Values estimated by a neural network for known or invented materials (not calculations).

MoSb on amorphous Al2O3
functional: ML-DFT (r2SCAN)
remark: a learned potential made the glass
unrelaxed W_sep: 0.25 J m-2

ML arsenene contacted by NbN (100)
functional: ML-r2SCAN+rVV10
unrelaxed work of adhesion: 1.36 J m-2

Be (0001)–La₂SiO₅ (−101) (X1 oxyorthosilicate structure) interface
functional: ML-r2SCAN+rVV10 with HSE06 band edges
n-SBH: 3.12 eV

Na₂O-SiO₂ glass (molar ratio 50.4:49.6)
functional: ML-DFT (r2SCAN)
remark: a learned potential made the glass
static dielectric constant: 6.75

(120)-oriented FePt₃Ge₂ surface (Pmn2₁)
functional: ML-DFT (r2SCAN)
surface energy γ: 1.27 J m-2

Sb₂Si₃S₆ (P-1)
functional: ML-DFT (r2SCAN)
ion-clamped dielectric constant (r²SCAN): 6.09

(310)-oriented CsBiCl₄ surface (Cmc2₁)
functional: ML-r2SCAN+rVV10
valence band maximum below the vacuum level: 6.79 eV

hexagonal MoC (10-11)/triclinic HfZrO₄ (101) [baddeleyite (-101)]
functional: ML-r2SCAN+rVV10 with HSE06 band edges
remark: this method failed a lab check
n-SBH: 1.48 eV

(110)-oriented Mn₄NbV₈Fe₂ surface (Fm-3m)
functional: ML-DFT (r2SCAN)
work function Φ: 4.53 eV

Y(0001) on Mg2SiO4(100) (olivine structure)
functional: ML-r2SCAN+rVV10 with HSE06 band edges
n-SBH: 1.77 eV

amorphous Sr62Ta38 oxide
functional: ML-r2SCAN with HSE06's shift
remark: a learned potential made the glass; this method failed a lab check
predicted Tauc bandgap E_g: 5.16 eV

tetragonal FePt (001) on tetragonal CuGaS₂ (110)
functional: ML-r2SCAN+rVV10
remark: this method failed a lab check
ideal work of separation: 2.17 J m-2

Nb₃Rh (Pm-3n)
functional: ML-DFT (r2SCAN)
electrical resistivity at 300 K: 33.9 uOhm cm

β-Al₀.₅In₀.₂₅Ga₁.₂₅O₃/β-AlGa₀.₇₅In₀.₂₅O₃, coherently strained to (010)-oriented β-Al₀.₇₅Ga₁.₂₅O₃
functional: an ML model of a dielectric-dependent hybrid with spin–orbit coupling
remark: this method failed a lab check
valence band offset E_v(β-Al₀.₅In₀.₂₅Ga₁.₂₅O₃) − E_v(β-AlIn₀.₂₅Ga₀.₇₅O₃): 0.20 eV

Sr2AuLa3 (Fmmm)
functional: ML-DFT (r2SCAN)
incompressibility: 23.4 GPa

(10-11)-oriented La₂IrGa₃ surface (P6/mmm)
functional: ML-DFT (r2SCAN)
surface energy γ: 1.05 J m-2